Predictions of a model fitted to DFT for known or invented materials (not simulated directly).

Task: estimate the ML-r2SCAN result for Au₅AgGe (P4/mmm, no. 123).
Answer: elastic constant (C13) 117 GPa

Task: estimate the ML-r2SCAN result for PdAg₅F₈ (I4̄, no. 82).
Answer: electron density of states mass 9.8 m_e